crystal & symmetry & system & functional & result \\
\hline
Hf5Si3 & P63/mcm & neutral Si vacancy, Si-rich & ML-r²SCAN & E$_{form}$ 4.09 eV \\
Ru$_{6}$Pd$_{2}$In$_{5}$Ti$_{2}$La$_{10}$ & R$\bar{3}$ & - & ML-r²SCAN & ΔE$_{f}$ -0.51 eV per atom \\